{"compound": "orthorhombic Ac1 O5 Pu1", "space_group": "Immm", "method": "ML-r²SCAN", "distance to the next valence band of its spin [eV]": 0.141}
{"compound": "monoclinic Pd5 Rh15 Zn8 Zr4", "space_group": "C2/m", "method": "ML-r²SCAN", "resistivity times mean free path along worst axis [×10⁻¹⁶ Ω m²]": 26.9}
{"compound": "Sr2HgSbP", "space_group": "P21/m", "system": "at 300 K", "method": "ML-r2SCAN+rVV10", "median lifetime (heat carriers) [ps]": 10.3}
{"compound": "monoclinic F3 Ga2 S2", "space_group": "C2/c", "method": "ML-r²SCAN", "elastic constant (C11) [GPa]": 56}